Machine-learning estimates, not calculations

{"compound": "Li (110) (Im3̄m) grown on Sr (101̄1) (P6₃/mmc)", "method": "estimated r2SCAN+rVV10", "ideal work of separation (W_sep) [J/m²]": 0.84}
{"compound": "CuAu₃ (111) (Pm3̄m) grown on SrMg₂N₂ (0001) (P3̄m1)", "method": "estimated r2SCAN+rVV10", "remark": "this method failed a lab check: work of separation", "ideal work of separation (W_sep) [J/m²]": 1.43}